## tetragonal NaHg2InTe4 in I-4
ML-HSE06 results
estimated Eg: 0.92 eV